* ordered Mg₀.₅Zn₀.₅AlBi (Fmm2, no. 42): ML-r²SCAN (remark: without LO-TO splitting) highest Γ-point phonon frequency 290 cm-1
* Ir₄CoAg intermetallic (P4/mcc, no. 124): ML-revTPSS predicted bandgap energy 0.00 eV
* Sr₄SeTiV₂O₁₂ (Cmmm, no. 65): ML-r²SCAN+U modulus of elasticity in shear 92 GPa
* glassy germanium-antimony-tellurium-sulfur (33 at.% Ge, 10 at.% Sb, 51 at.% Te and 6 at.% S): ML-r²SCAN+rVV10 (remark: a learned potential made the glass) mass per unit volume 5.41 g/cc
* BAsSe₃S₃ (P4₁, no. 76): ML-r²SCAN+rVV10 heat of formation -0.16 eV/atom
* AuCu on InGaP2(110): ML-r²SCAN with HSE06 band edges (remark: this method failed a lab check) electron injection barrier 0.99 eV
* AgPTeO₅ (P3̄, no. 147), (0001) face, from the bulk band edges: ML-HSE06 ionisation energy 6.50 eV
* SnNb3S6 (P6322), S and Sn on each other's sites, charge: 0: ML-r²SCAN+rVV10 defect formation energy E_form of a closely spaced antisite pair 4.01 eV